Task: estimate the ML-r2SCAN result for CsMgAsO4 [P21].
Answer: high-frequency dielectric constant ε_∞ (r2SCAN) 2.53

Q: What does ML-r2SCAN give for Ge4Al6O13 [I-43m]?
A: The high-frequency dielectric constant ε_∞ (r2SCAN) is 2.98.

Task: estimate the ML-r2SCAN result for YAsO4 [I4_1/amd].
Answer: optical permittivity ε_opt 3.33

Task: estimate the ML-HSE06 result for Sc3MnAlS7 [P-1].
Answer: optical permittivity ε_opt 6.41

Task: estimate the ML-HSE06 result for PtNi2O4 [Cmmm].
Answer: optical permittivity ε_opt 5.11

Q: What does ML-HSE06 give for Sr2InSbO6 [R3]?
A: The optical permittivity ε_opt is 3.71.

Task: estimate the ML-r2SCAN and r2SCAN+rVV10 result for Li2Sc3TlBr12 [P1].
Answer: optical permittivity ε_opt 3.62

Q: What does ML-HSE06 give for Ca2Te2O7F2 [P-1]?
A: The optical permittivity ε_opt is 2.96.

Task: estimate the ML-r2SCAN result for HgCs4S3 [C2].
Answer: high-frequency dielectric constant ε_∞ (r2SCAN) 3.49

Task: estimate the ML-r2SCAN result for Rb2Ti2O5 [P-43m].
Answer: high-frequency dielectric constant ε_∞ (r2SCAN) 2.81

Q: What does ML-HSE06 give for Zn8Ca3Te6P4 [Pc]?
A: The optical permittivity ε_opt is 8.2.

Task: estimate the ML-r2SCAN result for AlBeAgTe3 [Cc].
Answer: high-frequency dielectric constant ε_∞ (r2SCAN) 7.66